Rough figures, taken from calculations and perturbed at random.

In this work, the impurity segregation energy (interface minus bulk AlAs) for the N-on-As substitutional defect at the interface of AlAs on (001)-oriented GaAs (1.56 x 10^14 cm^-2) at the approximate DFT-HSE06 level is about -0.03 eV.
Modelling the Te-on-N substitutional defect at the interface of Al0.25Ga0.75N on (0001)-oriented GaN (2.85 x 10^14 cm^-2) with approximate DFT-HSE06, one finds that the impurity segregation energy (interface minus bulk Al0.25Ga0.75N) is about -0.23 eV.
We consider Ti dissolved in Rh at 400 K, for which the approximate DFT-r2SCAN Gibbs energy of GB segregation is about -0.2 eV.
Entry for vacancy-mediated Ge diffusion on the Ga sublattice in zincblende AsGa (q = -2): approximate DFT-r2SCAN highest transition-state energy among solute hops = about 2.32 eV.
